Surrogate-model predictions for materials that may not exist (not calculations).

When the Hg0.4375Mg0.5625S/Al0.0625Ga0.9375As0.8125P0.1875 heterojunction (substrate: AlP(001)) is calculated with ML-HSE06 + spin-orbit coupling (remark: this method failed a lab check), the hole barrier from the first layer into the second is -1.34 eV.
We ran ML-HSE06 + spin-orbit coupling on Hg0.0625Cd0.0625Mg0.875S/Hg0.5625Zn0.4375S on GaAs(001) (remark: this method failed a lab check) and found that its hole barrier from the first layer into the second is -1.00 eV.